1. Ag$_4$AuEu in Cmcm, #63: ML-r²SCAN −Re(ε)/Im(ε) at a wavelength of 633 nm 1.4
2. TaNb3Ru2 in Cmmm: ML-r²SCAN interband contribution to ε$_2$ at 1 eV 55
3. PF$_4$ in Fdd2, #43: ML-r²SCAN estimated energy gap including spin-orbit interaction 6.3 eV
4. La2Hf2In4Ir2Pd7 in Cmmm: ML-r²SCAN B 128 GPa
5. Pr$_2$O$_2$S in P$\bar{3}$m1, #164, temp. 300 K: ML-r²SCAN lattice thermal conductivity including grain-boundary scattering (100 nm grains) 8 W m⁻¹ K⁻¹
6. RaLu2F8 in C2/m: ML-r2SCAN+SOC CB spin splitting 0 meV
7. IrBa$_2$C in I$\bar{4}$2d, #122: ML-r²SCAN interband contribution to ε$_2$ at 1.25 eV 9
8. IrTl$_2$F$_6$ in P$\bar{3}$m1, #164: ML-r²SCAN separation of the two highest valence bands in the VBM spin channel 0.01 eV
9. NiCoZr$_2$Ge$_4$ in Amm2, #38: ML-r²SCAN stiffness coefficient c$_{11}$ 210 GPa
10. CdMg$_2$BaO$_4$ in C2/c, #15: ML-HSE06 α$_{el}$ 13 Å³ per formula unit
11. Sn$_2$PdCu$_3$Ca$_2$ in P3m1, #156: ML-r²SCAN volume-specific absorption cross-section σ$_{abs}$/V of a small sphere in H₂O (700–1350 nm) 6.1 μm²/μm³
12. La4Cu3Sn2Te20P3 in P-1: ML-r2SCAN+rVV10 and r2SCAN highest polar LO phonon frequency 374 cm-1
13. Zn$_5$Au$_5$Ba$_2$ in Pmmm, #47: ML-r²SCAN ε$_1$ at 633 nm -12
14. TiZn$_2$Ca in Cmcm, #63: ML-r²SCAN stiffness coefficient c$_{11}$ 100 GPa
15. Te2S in P63mc, neutral Te vacancy: ML-r2SCAN+rVV10 change in net magnetic moment per vacancy 0.00 Bohr magnetons
16. Mg$_4$BaSe$_5$ in C2/m, #12: ML-r2SCAN+rVV10 and r2SCAN hole polaron effective mass 1.2 m_e
17. YN$_3$O$_9$ in R3, #146: ML-r²SCAN ΔE to next CB 0.0 eV
18. ZnAu$_5$Al$_2$ in I4/mmm, #139: ML-r²SCAN imaginary part of the relative permittivity at 633 nm 18
19. NbNa$_2$CsO$_4$ in P2$_1$/c, #14: ML-r²SCAN m$_{dh}$* 15 m_e
20. Y46Hf7Mg3Zn7Ru in Pm-3: ML-r²SCAN density of states at the Fermi level with spin-orbit coupling 1.0 per eV per atom
21. PaBa$_2$Cs$_3$O$_6$ in C2/m, #12: ML-r2SCAN shifted to the HSE06 gap Abbe's number 34
22. Bi$_3$Sr in Pm$\bar{3}$m, #221: ML-r2SCAN+rVV10 reflectance at 633 nm 78 %
23. Ni$_4$HfY in F$\bar{4}$3m, #216: ML-r²SCAN interband contribution to ε$_2$ at 1.5 eV 44
24. BiRb$_5$S$_4$ in Immm, #71: ML-r2SCAN shifted to the HSE06 gap refractive index for 589 nm light polarised parallel to the c-axis 2.1